Learned estimates of DFT results (not calculations):

ML-r²SCAN run on GaInYLa (F-43m) finished: θ_Debye = 222 K
ML-r²SCAN run on Co3Al3TbH21 (R-3) finished: energy offset between the first and second valence bands = 0.002 eV
ML-r²SCAN+rVV10 run on ThCa7Cl18 (P42/mnm) finished: estimated E_g (direct) = 4.83 eV
ML-r²SCAN+rVV10 run on V2Sc2Hf4CS9 (Cm) finished: unscreened Drude plasma energy = 1.92 eV
ML-r²SCAN run on TbMnSi (Pmn21) finished: R(650 nm) = 47.9 %
ML-r²SCAN+rVV10 and r²SCAN run on HfTe2O8 (P-3m1) finished: total intensity of the IR-active modes = 10025 km/mol
ML-r²SCAN+rVV10 shifted to the HSE06 gap run on BiTlScRbI4 (C2) finished: RI (long-wavelength limit) = 2.38
ML-r²SCAN run on InCo3Hf4 (Pmmm) finished: volume-normalized absorption cross section of a small nanosphere in water (700–1350 nm) = 5.48 μm²/μm³